Estimates from a network trained on simulations (not first-principles results):

crystal; space group; system; theory; remark; ionization potential [eV]
BiCsRbF6; C2/m; (001) face; ML-DFT-r2SCAN; -; 5.77
HgKCl3; P21/m; (010) face; ML-r2SCAN+D4; -; 7.21
Zr5Ge3Pd2O20; I41/a; (001) face; ML-DFT-r2SCAN; -; 7.14
Th2HfTaON5; Pc; (210) surface; ML-DFT-r2SCAN; -; 4.40
C14H18ClN3O4; P-1; (11-1) face; ML-DFT-r2SCAN; -; 5.68
Ga2BeSiN4; I-42m; (101) face; ML-DFT-r2SCAN; -; 5.57
NaLiGe2Cl6; Pa-3; (100) face; ML-DFT-r2SCAN; -; 7.28
HoLiS2; P-421m; (102) face; ML-r2SCAN+U; 4f levels left out; 5.61
CeSiSe3; P-31m; (0001) face; ML-r2SCAN+rVV10; -; 5.75
Ba(IO3)2·H2O; P21/c; (100) face; ML-DFT-r2SCAN; -; 6.74
YSi3C3N; R3m; (11-20) face; ML-DFT-r2SCAN; -; 4.46
Tl4GeO4; P42/n; (100) surface; ML-r2SCAN+rVV10; -; 4.93
BiYSr4Te4; I4/m; (310) face; ML-r2SCAN+rVV10; -; 3.95
Ti4LiMg2Ge8O24; P-1; (010) face; ML-DFT-r2SCAN; -; 4.18
VBeO3; Pnma; (011) face; ML-r2SCAN+rVV10; -; 5.62
SnRbTe3; P-1; (10-3) face; ML-DFT-r2SCAN; -; 4.87